Estimated by a model fitted to DFT

estimated r²SCAN+rVV10 predicts that a hexagonal Zr5Ge3(0001)/rhombohedral Bi(0001) stack has a work of separation of 1.98 J/m^2.
estimated r²SCAN+rVV10 gives a TaN(10-10) [P-6m2]/cubic LiTl(100) stack a work of separation of 1.74 J/m^2.
estimated r²SCAN+rVV10 predicts that P-3m1 NiTe2(0001) on P63/mmc Ti2GaN(0001) has a work of separation of 2.96 J/m^2.
estimated r²SCAN+rVV10 predicts that the MoSi2(101)–Ce(001) interface (remark: this method has passed no lab check, and failed one on pairs that react) has a work of separation of 3.28 J/m^2.
estimated r²SCAN+rVV10 gives a trigonal Ta2C(01-11)/orthorhombic NbB(010) stack a work of separation of 4.15 J/m^2.
estimated r²SCAN+rVV10 predicts that the B-terminated ReB2(0001)–Al(111) interface (remark: this method has passed no lab check, and failed one on pairs that react) has a work of separation of 1.96 J/m^2.
estimated r²SCAN+rVV10 gives a cubic Al(110)/orthorhombic Bi2O2S(021) stack (remark: this method failed a lab check: work of separation) a work of separation of 1.34 J/m^2.
estimated r²SCAN+rVV10 gives a hexagonal Ti(0001)/cubic ZrIr3(100) stack a work of separation of 6.76 J/m^2.
estimated r²SCAN+rVV10 gives a cubic Ac(111)/cubic Na(100) stack a work of separation of 0.71 J/m^2.
estimated r²SCAN+rVV10 predicts that the LaInO3(100)–Al(111) interface (remark: this method failed a lab check: a work of adhesion's change between two substrates) has a work of separation of 1.62 J/m^2.
estimated r²SCAN+rVV10 predicts that a cubic PrMg2(110)/cubic TmTl(110) stack has a work of separation of 1.96 J/m^2.
estimated r²SCAN+rVV10 predicts that Fd-3m YNi2(100) on Cmmm Ta5B6(010) has a work of separation of 4.87 J/m^2.
estimated r²SCAN+rVV10 gives a hexagonal TaSi2(10-10)/tetragonal Gd2BiO2(001) stack a work of separation of 2.9 J/m^2.
estimated r²SCAN+rVV10 predicts that Re(0001) on CaTiO3(001) (orthorhombic perovskite structure) (remark: this method failed a lab check: a work of adhesion's change between two substrates) has a work of separation of 1.56 J/m^2.
estimated r²SCAN+rVV10 predicts that Pm-3m YZn(100) on Fm-3m ZrN(100) has a work of separation of 2.13 J/m^2.
estimated r²SCAN+rVV10 gives P63/mmc Ti(0001) on Pm-3m LaMg(110) a work of separation of 2.6 J/m^2.
estimated r²SCAN+rVV10 gives a tetragonal Ni3P(110)/cubic KBr(100) stack (remark: this method failed a lab check: work of separation) a work of separation of 0.43 J/m^2.
estimated r²SCAN+rVV10 predicts that a cubic Ag(100)/tetragonal NbAs(101) stack has a work of separation of 1.95 J/m^2.
estimated r²SCAN+rVV10 predicts that a tetragonal LaOBr(001)/tetragonal SrS2(001) stack has a work of separation of 0.59 J/m^2.
estimated r²SCAN+rVV10 predicts that a hexagonal YCuO2(11-20)/tetragonal MgSiAs2(001) stack has a work of separation of 1.61 J/m^2.
estimated r²SCAN+rVV10 gives F-43m BeSe(111)A on P-3m1 MgCl2(0001) a work of separation of 0.25 J/m^2.
estimated r²SCAN+rVV10 gives a monoclinic NbTe2(20-1)/orthorhombic TaB(010) stack a work of separation of 2.49 J/m^2.
estimated r²SCAN+rVV10 predicts that an orthorhombic Ru2Si(001)/tetragonal Zr2Si(101) stack has a work of separation of 4.29 J/m^2.
estimated r²SCAN+rVV10 gives a hexagonal Ti2GaN(0001)/cubic Li2O(111) stack (remark: this method failed a lab check: work of separation) a work of separation of 0.77 J/m^2.